{"compound": "Fe-langasite Sr3Fe3NbSi2O14", "system": "at 300 K", "method": "ML-r²SCAN+U", "lattice thermal conductivity κl in the absence of isotopic disorder [W m⁻¹ K⁻¹]": 1.2}